# Machine-learning estimates for materials that may not exist (not simulated directly)

When AlGaLu2O6 (Imm2) is calculated with ML-r²SCAN+U+rVV10, the shear modulus μ is 89 GPa.